Task: estimate the ML-r2SCAN+rVV10 result for Ag(100) on IrF3(10-14) (remark: this method failed a lab check).
Answer: interface separation energy 1.77 J/m^2

Q: What does ML-r2SCAN+rVV10 give for Ag3Sn(001) on PoO2(111) (remark: this method failed a lab check)?
A: The interface separation energy is 0.74 J/m^2.

Task: estimate the ML-r2SCAN+rVV10 result for Cmcm ScGe(010) on R-3m CuInO2(01-12) (remark: this method failed a lab check).
Answer: interface separation energy 1.75 J/m^2

Q: What does ML-r2SCAN+rVV10 give for TaN(11-20) [P-6m2] on Ca3Ti2O7(100) (remark: this method failed a lab check)?
A: The interface separation energy is 2.31 J/m^2.